# Learned estimates of DFT results for real and hypothetical materials

Ba4Se3S in I4/mmm, (301) surface by ML-r2SCAN+rVV10 → ionisation energy 4.41 eV
CaBi2Ta2O9 in Cmc21, (132) surface by ML-r2SCAN+rVV10 → ionisation energy 6.70 eV
PtSnS(100) slab in #198 by ML-r2SCAN → ionisation energy 5.22 eV
AgCa$_{2}$BO$_{4}$(102) slab in #121 by ML-r2SCAN+rVV10 → ionisation energy 4.08 eV
Ga$_{2}$Se$_{2}$S(130) slab in #44 by ML-r2SCAN → ionisation energy 6.42 eV
V$_{2}$CoIrGe$_{2}$(100) slab in #6 by ML-r2SCAN+rVV10 → ionisation energy 4.33 eV
Ga$_{2}$CS(100) slab in #122 by ML-r2SCAN+rVV10 → ionisation energy 5.30 eV
Cs$_{2}$Be$_{5}$Te$_{2}$P$_{2}$(111) slab in #2 by ML-r2SCAN+rVV10 → ionisation energy 3.28 eV